At the ML-HSE level, amorphous Si–Te–Se (14 at.% Si, 80 at.% Te and 6 at.% Se) (remark: a learned potential made the glass) shows an estimated band gap excluding tail states of 1.39 eV.
According to ML-HSE06+SOC, GaAs0.4375P0.5625/GaAs0.5P0.5 on Al0.875Ga0.125As(001) (remark: this method failed a lab check) has a VBM of the first layer relative to the second layer of -0.01 eV.
At the ML-r2SCAN+rVV10 level, zircon-type AsO$_4$Tb shows a ΔH$_f$ of -2.69 eV atom⁻¹.
According to ML-r2SCAN+rVV10, amorphous Si40Al39Sr21 oxynitride with 11% N (remark: a learned potential made the glass) has a Young modulus of 90 GPa.
At the ML-r²SCAN level, Mn in Pt at 500 K shows a free energy of solute segregation to grain boundaries of 0.09 eV.
According to ML-r2SCAN+rVV10 with HSE06 band edges, CuZn(110) bonded to rhombohedral perovskite-type lanthanum aluminate (10−14) has an n-type Schottky barrier height of 1.58 eV.
According to ML-r2SCAN+rVV10, Fm-3m Rb2Te(111) on I-42d CuGaSe2(101) (remark: this method failed a lab check) has an ideal work of separation (W$_{sep}$) of 0.38 J/m^2.
At the ML-r2SCAN with HSE06's shift level, amorphous Zr$_{0.37}$La$_{0.32}$Al$_{0.21}$Y$_{0.1}$O$_x$ (remark: a learned potential made the glass; this method failed a lab check) shows an estimated Tauc gap of 5.36 eV.